Provenance: each value below was estimated by a machine-learned model emulating the named method, and none was calculated or measured. Some random noise has been added.

Modelling a defect pair in fluorite CaF2 with a vacancy left by a missing Ca atom next to a single Se atom replacing F with estimated HSE06, one finds that the neutral-pair binding energy (positive when the pair is more stable than its separate neutral parts) is about 5.17 eV.
In the case of Cr at an interstitial site added to the vacancy-centred As2V cluster in Ge, the sequential binding energy (energy with which the preformed neutral cluster holds one further neutral interstitial) from estimated HSE06 is 3.24 eV.
In the estimated HSE06 description of F occupying one Si site immediately neighbouring In substituting for Si in Si, the neutral complex binding energy is 2.3 eV.
What does estimated r2SCAN give for the segregation energy (energy change on moving the dopant from inside the semiconductor to its most stable interface site) of an extra Zr atom between lattice sites at the buried interface of PtSn2-covered Si(001) (remark: an idealized interface)? -2.4 eV.
Within estimated r2SCAN, the work of separation (relaxed separated slabs minus the joined interface, per unit area, with the impurity on its preferred side) for the Os(0001)/rutile-type TiO2(100) interface with 5.9 atoms of F per square nanometre (remark: not checked against measurements) comes to 1.3 J/m².
Estimated r2SCAN puts the interface segregation energy (lowest-energy interface site minus semiconductor bulk site) for one P atom in place of a host Si atom at the boundary between SiGe(110) and a film of IrGe (MnP type) (remark: an idealized interface) at -0.5 eV.
Using estimated HSE06, we find that the binding energy (separated minus paired, all defects neutral) for the first-neighbour pair formed by the F_i defect and interstitial Ta in ZnO (P63mc) is 3.7 eV.
Going by estimated r2SCAN, the segregation energy (negative when the best interface site is more stable than a site inside the semiconductor) for an extra Li atom between lattice sites at the NbSi2/Ge(110) interface (remark: an idealized interface) should be about -0.9 eV.
With the estimated r2SCAN functional, the relaxed interfacial work of separation for Al(111) in contact with MgB-ended MgB2(10-14) (aluminium diboride structure) across an interface containing H at an areal density of 10.7 nm^-2 (remark: not checked against measurements) works out to 1.0 J/m2.
Within estimated HSE06, the defect-defect binding energy for Ba at a site normally held by Si next to O at an interstitial site in silicon (remark: all defects neutral) comes to 1.6 eV.
In the estimated r2SCAN description of an extra Zr atom between lattice sites at the interface that Si(111) forms with TiB2 (remark: an idealized interface), the interface segregation energy is -1.9 eV.
The entry for one Ru atom in place of a host Si atom directly beside the Zr-on-Ge substitution in SiGe, ordered as zinc blende (the real alloy is random) records the estimated HSE06 neutral binding energy (referenced to the two isolated neutral defects, positive if pairing is favoured) as 1.5 eV.
For the relaxed separation work (lower of the values for leaving the impurity on the film or on the substrate) of W(110) on B-ended CuAl2-type W2B(001) with 13.0 Cl atoms per square nanometre trapped beneath the film (remark: not checked against measurements), estimated r2SCAN yields 0.89 J/m².
Applied to the Pd(001)/lithiophosphate-type Li3PO4(010) stack with H at 10.3 atoms per nm² between the layers (remark: this method failed a lab check: a work of adhesion's change between two substrates), estimated r2SCAN+rVV10 gives the relaxed film-substrate work of separation as 0.64 J/m².
The predicted neutral-state binding energy for the Na interstitial directly beside the Mn-on-Si substitution in silicon, using estimated HSE06, is 1.4 eV.
